# Neural-network predictions for real and hypothetical materials (not simulated directly)

Within ML-HSE06, Ag3IrF7 (space group Cm, monoclinic) is found to have an optical anisotropy Δn of 0.119.